Estimated by a model fitted to DFT

ML-estimated r²SCAN+rVV10 run on cubic Nb3Pt(110)/cubic PbSe(110) (remark: this method failed a lab check: work of separation) finished: work of separation (WoS) = 2.55 J/m²
ML-estimated r²SCAN+rVV10 run on L10 MnPt(101)/tetragonal NbPd3(112) finished: work of separation (WoS) = 3.96 J/m²
ML-estimated r²SCAN+rVV10 run on Ca(111) on top of caesium chloride-type RuSi(110) (remark: this method has passed no lab check, and failed one on pairs that react) finished: interfacial cleavage energy = 2.21 J/m²
ML-estimated r²SCAN+rVV10 run on hexagonal LiPd(10-11)/L12 CuAu3(111) finished: work of separation (WoS) = 2.64 J/m²